Estimates, from a fitted model

For each compound: ML-estimated hardness [GPa]; ML-estimated Debye temperature Θ_D [kelvins]; ML-estimated volume per atom V₀ [Å³ per atom]; ML-estimated shear modulus [GPa]
Cd7S4Br4Cl2 | 0.79, 180, 26, 13
EuGaCuO3 | 6.1, 340, 14.1, 43
Nd6Cr10O39 | 4.11, 310, 14.9, 23
Li$_{3}$Mo | 1.09, 320, 17.1, 16
Ti$_{1.08}$Nb$_{0.72}$Cr$_{4.02}$Ru$_{0.18}$ | 8.9, 490, 13.7, 80
Bi$_{2.92}$Pb$_{0.02}$Te$_{1.01}$Se$_{1.73}$S$_{0.032}$O$_{0.288}$ | 0.98, 150, 30, 19
Nb2SnN | 3.77, 340, 15.2, 72
Si$_{23}$O$_{4}$ | 8.8, 550, 17.8, 58